According to ML-DD-RSH-CAM, Al<sub>Mg</sub> in BaMgO<sub>2</sub> [Cmcm] (remark: further charges may be stable) has a donor level (+/0) above E<sub>v</sub> of 6.08 eV.
At the ML-r²SCAN with HSE06 band edges level, Zn on Be's site in Be6SiO8 [Pmn21] (remark: further charges may be stable) shows a donor level (+/0) above E<sub>v</sub> of 1.31 eV.
At the ML-r²SCAN with HSE06 band edges level, O<sub>i</sub> in K<sub>2</sub>RbNb<sub>3</sub>Mo<sub>3</sub>O<sub>18</sub> [P3] (remark: further charges may be stable) shows a donor level (+/0) above E<sub>v</sub> of 1.82 eV.
At the ML-HSE level, v<sub>Na</sub> in NaAu(IO<sub>3</sub>)<sub>4</sub> [P1] (remark: further charges may be stable) shows a donor level (+/0) above E<sub>v</sub> of 0.56 eV.